## hexagonal GaS(0001) deposited on rhombohedral GaF<sub>3</sub>(10-14)
ML-r2SCAN+rVV10 results
remark: this method failed a lab check
work of separation (WoS): 0.18 J/m2

## intermetallic HfNi<sub>2</sub>Pt(10-11) surface (P6<sub>3</sub>/mmc)
ML-r2SCAN+rVV10 results
work function φ: 4.47 eV

## Al<sub>3</sub>O<sub>2</sub>F<sub>5</sub> (Pnma)
ML-r2SCAN results
bulk modulus K: 134 GPa

## intermetallic EuPtMg<sub>4</sub> (Cmcm)
ML-r2SCAN results
bulk modulus K: 46.7 GPa

## Co<sub>43</sub>N<sub>12</sub>Ta<sub>45</sub> glass (mass density 1.806 g cm⁻³)
ML-r2SCAN results
remark: a learned potential made the glass
total dielectric constant (electronic + ionic): 17.3

## LaBiGe<sub>2</sub>O<sub>7</sub> (P3<sub>1</sub>21), temperature: 300
ML-r2SCAN results
direction-averaged phonon thermal conductivity of the isotopically pure crystal at 300 K from the Boltzmann transport equation with r2SCAN: 1.27 W/(m·K)

## hexagonal ZnO(11-20) deposited on C-type Lu<sub>2</sub>O<sub>3</sub>(100)
ML-r2SCAN+rVV10 with HSE06 band edges results
valence band offset ΔE<sub>v</sub> (positive if lower in Lu<sub>2</sub>O<sub>3</sub>): 0.18 eV

## AgVO3 (Cmcm)
ML-r2SCAN results
direction-averaged phonon thermal conductivity of the isotopically pure crystal at 300 K from the Boltzmann transport equation with r2SCAN: 1.58 W/(m·K)